Provenance: each value below was estimated by a machine-learned model emulating the named method, and none was calculated or measured. Some random noise has been added.

We consider Pd(001) on ZrO2(101) (tetragonal zirconia structure) with 8.8 atoms of C per square nanometre where the two meet (remark: not checked against measurements), for which the surrogate r2SCAN relaxed interfacial work of separation is 0.3 J/m2.
Note on Sn(100) on ZrSiO4(100) (zircon structure) with C impurities at 1.4e15 cm⁻² between them (remark: this method failed a lab check: a work of adhesion's change between two substrates): relaxed separation work with surrogate r2SCAN+rVV10 is 0.26 J/m².
The surrogate r2SCAN interfacial work of separation (both surfaces relaxed, impurity retained by the one that binds it more strongly) for the Rh(111)/LaAlO3(10-10) (rhombohedral perovskite structure) interface after the addition of N at 7.9 atoms per nm² (remark: not checked against measurements) is 0.7 J/m2.
According to surrogate r2SCAN, the work of separation after relaxation for the Ir(111)/baddeleyite-type ZrO2(001) interface after the addition of F at 0.15 monolayer coverage (remark: not checked against measurements) equals 1.3 J/m2.
For a system consisting of the In(101)-on-NiSi2(110) (fluorite structure) interface carrying an amount of Mn equivalent to 0.80 ML (remark: this method has passed no lab check, and failed one on pairs that react), the surrogate r2SCAN+rVV10 interfacial work of separation is about 2.1 J/m2.
Modelling the Ir(001)/bismite-type Bi2O3(010) interface after the addition of an amount of C equivalent to 1/3 ML (remark: not checked against measurements) with surrogate r2SCAN, one finds that the relaxed work of separation (impurity left on the energetically preferred surface) is 0.6 J/m².
For the Pt(111)/Al2SiO5(101) (andalusite structure) boundary decorated with 0.42 ML of P (remark: this method failed a lab check: a work of adhesion's change between two substrates), the work of separation at the surrogate r2SCAN+rVV10 level of theory is about 0.62 J/m².
For CuZn(110) in contact with CoSi(110) (FeSi structure) across an interface containing Cl impurities at 2.8e14 cm⁻² (remark: this method has passed no lab check, and failed one on pairs that react), the surrogate r2SCAN+rVV10 work of separation (relaxed, with the impurity staying on whichever surface gives the lower energy) is about 1.6 J/m2.
Modelling Sb(0001)/C40-type TaSi2(10-11) with 3.4 atoms of S per square nanometre between film and substrate (remark: not checked against measurements) with surrogate r2SCAN, one finds that the relaxed work of separation (impurity left on the energetically preferred surface) is 0.13 J/m2.
Evaluating the relaxed separation work (lower of the values for leaving the impurity on the film or on the substrate) for the CuZn(110)/CoSi2(111) (fluorite structure) interface after the addition of Cr impurities at 3.1e14 cm⁻² (remark: not checked against measurements) with surrogate r2SCAN gives 2.2 J/m2.
In the surrogate r2SCAN+rVV10 description of a film of Co(0001) on bixbyite-type Y2O3(110) with 3/4 ML of Cl at the interface (remark: this method failed a lab check: a work of adhesion's change between two substrates), the relaxed separation work is 0.61 J/m2.
If surrogate r2SCAN is used for a film of In(101) on Si2N2O(010) (sinoite structure) with Ti at 1 monolayer coverage at the interface (remark: not checked against measurements), the resulting relaxed separation work is 2.11 J/m².
